Machine-learning estimates, not calculations

cubic PtSn2(110)/TaN(10-10) [P-6m2] by ML-estimated r2SCAN+rVV10 -> work of separation 0.78 J/m²
orthorhombic ScSi(010)/face-centered cubic Pd(100) by ML-estimated r2SCAN+rVV10 -> work of separation 4 J/m²
Cmcm ScSi(010) on Fd-3m HfMo2(110) by ML-estimated r2SCAN+rVV10 -> work of separation 3.13 J/m²
hexagonal VP(10-10)/face-centered cubic Pt(100) by ML-estimated r2SCAN+rVV10 -> work of separation 4.16 J/m²
cubic PbS(110)/orthorhombic GeS(001) by ML-estimated r2SCAN+rVV10 -> work of separation 0.39 J/m²
body-centered cubic W(110)/orthorhombic CsS(101) by ML-estimated r2SCAN+rVV10 (remark: this method failed a lab check: work of separation) -> work of separation 0.41 J/m²
P4/mmm TiAlN2(001) [rock salt (100)] on F-43m DyNiSb(100) by ML-estimated r2SCAN+rVV10 (remark: this method failed a lab check: work of separation) -> work of separation 2.23 J/m²
α-Ti3AlC2(0001)/cubic InP(111)A by ML-estimated r2SCAN+rVV10 (remark: this method failed a lab check: work of separation) -> work of separation 3.33 J/m²